Learned estimates of DFT results for known or invented materials.

Ta3Tl3Si28 (space group P4/mbm); ML-DFT (r2SCAN); orientation-averaged linear expansion coefficient α(300 K): 7.6 10⁻⁶/K
GaPt$_2$ (space group I4/mmm); ML-DFT (r2SCAN); orientation-averaged linear expansion coefficient α(300 K): 10.6 10⁻⁶/K
Zr3Cr3InGe (space group Ia-3); ML-r2SCAN, quasi-harmonic to first order; average linear CTE at 300 K (r2SCAN): 11.1 10⁻⁶/K
PtSe2 (space group P-3m1); ML-r2SCAN+rVV10; orientation-averaged linear expansion coefficient α(300 K): 9.7 10⁻⁶/K
CsKNbAgO4 (space group C2); ML-r2SCAN+rVV10, quasi-harmonic to first order; average linear CTE at 300 K (r2SCAN): 17.9 10⁻⁶/K
cubic perovskite O$_3$RbTa; ML-r2SCAN+rVV10, quasi-harmonic to first order; average linear CTE at 300 K (r2SCAN): 10.4 10⁻⁶/K
Al$_3$Hg$_9$Y$_5$Zn$_2$ (space group I4/mmm); ML-r2SCAN, quasi-harmonic to first order; average linear CTE at 300 K (r2SCAN): 17.6 10⁻⁶/K
CSiTa$_3$ (space group Cmcm); ML-DFT (r2SCAN); orientation-averaged linear expansion coefficient α(300 K): 5.9 10⁻⁶/K